Surrogate-model predictions for possibly hypothetical materials (not calculations)

Within ML-r2SCAN shifted to the HSE06 gap, LaAcS3 (space group Pnma) is found to have a refractive index at long wavelengths of 2.49.